Approximate values from a learned model for possibly hypothetical materials:

ML-DFT (r2SCAN) run on Sc2GaTe2Se2O14 (space group Pna2_1, orthorhombic) finished: hole effective mass mh* = 9.4 m_e